a GeP4Se8(100) slab in F-43m, No. 216 was studied in ML-r2SCAN+rVV10, where its valence band maximum below the vacuum level equals 5.23 eV.

The (101) surface of Ba3SiO5 in I4/mcm was studied in ML-r2SCAN meta-GGA, where its valence band maximum below the vacuum level equals 4.11 eV.

a TlSbS2(001) slab in R-3, No. 148 was studied in ML-r2SCAN+rVV10, where its valence band maximum below the vacuum level equals 4.87 eV.

Within ML-r2SCAN meta-GGA, a ThS2(201) slab in C2/m, No. 12 is found to have a valence band maximum below the vacuum level of 6.27 eV.

Within ML-r2SCAN meta-GGA, the (100) surface of Cs2Er2B2TeO10 in P21/c (remark: 4f levels left out) is found to have a valence band maximum below the vacuum level of 4.33 eV.

a Bi6MoO12(11-20) slab in R-3, No. 148 was studied in ML-r2SCAN meta-GGA, where its valence band maximum below the vacuum level equals 4.86 eV.

The (11-20) surface of BiIn2AsS2 in R3 was studied in ML-r2SCAN+rVV10, where its valence band maximum below the vacuum level equals 5.13 eV.

The (110) surface of Lu2MnTe4 in Fd-3m was studied in ML-r2SCAN meta-GGA, where its valence band maximum below the vacuum level equals 5.20 eV.

Within ML-r2SCAN meta-GGA, a KY2F7(12-35) slab in R-3m, No. 166 is found to have a valence band maximum below the vacuum level of 8.65 eV.

a Li2SnO2(20-1) slab in C2/m, No. 12 was studied in ML-r2SCAN meta-GGA, where its valence band maximum below the vacuum level equals 4.39 eV.

Within ML-r2SCAN meta-GGA, a Cu2NiO3(100) slab in P2/c, No. 13 is found to have a valence band maximum below the vacuum level of 4.87 eV.

Within ML-r2SCAN meta-GGA, a Ca2Si2As3P(101) slab in C2, No. 5 is found to have a valence band maximum below the vacuum level of 4.64 eV.

a KScO2(10-14) slab in R-3m, No. 166 was studied in ML-r2SCAN meta-GGA, where its valence band maximum below the vacuum level equals 4.04 eV.

Within ML-r2SCAN meta-GGA, a Zn3HfTi2N6(10-10) slab in P31m, No. 157 is found to have a valence band maximum below the vacuum level of 4.95 eV.

The (1-10) surface of Sr16AuHf3O24 in P-1 was studied in ML-r2SCAN meta-GGA, where its valence band maximum below the vacuum level equals 3.44 eV.

a Zn4Sb2Se3(120) slab in P2221, No. 17 was studied in ML-r2SCAN+rVV10, where its valence band maximum below the vacuum level equals 5.22 eV.